Learned estimates of DFT results for materials that may not exist (not calculations):

TaSbMo4O16 (space group P-1, No. 2) by ML-r2SCAN+U → enthalpy of formation -2.07 eV/atom
Sc4HfCN4 (space group Pmmm, No. 47) by ML-HSE06 hybrid DFT → predicted band-gap energy 0.00 eV
Pd3Ru on a SiO2 substrate by ML-r2SCAN meta-GGA (remark: a learned potential made the glass) → rigid work of separation 0.40 J/m2
CaLa2RhO6 (space group Cc, No. 9) by ML-PBEsol+U → ε∞ 7.30
KMgH3 (space group I4122, No. 98) by ML-r2SCAN meta-GGA → G-modulus 22.9 GPa
Ta4Ge(110) surface (space group Pnnm, No. 58) by ML-r2SCAN+rVV10 → workfunction 4.13 eV
a-(BaO)0.709(SiO2)0.233(Nb2O5)0.058 by ML-r2SCAN with HSE06's shift (remark: a learned potential made the glass; this method failed a lab check) → predicted optical gap E_opt from Tauc extrapolation 4.67 eV
Al5Ga6Fe3Os (space group P2/m, No. 10) by ML-r2SCAN meta-GGA → isotopically pure average lattice thermal conductivity at 300 K (r2SCAN, BTE) 2.78 W m-1 K-1
Sr4VO5 (space group C2/m) by ML-r2SCAN+U+rVV10 → predicted band-gap energy 1.80 eV
GeSi(0001) surface (space group P63mc, No. 186), from the bulk band edges by ML-r2SCAN meta-GGA → valence band maximum below the vacuum level 4.76 eV
Si0.15625Ge0.84375/In0.0625Al0.9375As0.1875P0.8125 interface (substrate: AlAs(110)) by ML-HSE06+SOC (remark: this method failed a lab check) → VBM of the first layer relative to the second layer 1.34 eV
Bi (space group R-3m, No. 166), Ag at infinite dilution by ML-r2SCAN+rVV10 → solution enthalpy referenced to the pure solute element 1.09 eV
La in Al at 700 K by ML-r2SCAN meta-GGA → grain boundary segregation free energy -1.80 eV
Sr2ScAlO5 (space group Cmc21, No. 36) by ML-r2SCAN meta-GGA → CBM effective mass 0.79 mₑ
ZrGa2AlBi2Sb2(11-20) surface (space group R3m, No. 160) by ML-r2SCAN meta-GGA → surface energy γ 0.56 J/m2
amorphous HfO2 on GaSb by ML-r2SCAN with hybrid band edges (remark: a learned potential made the glass; this method failed a lab check) → conduction band discontinuity (barrier for electrons) 2.31 eV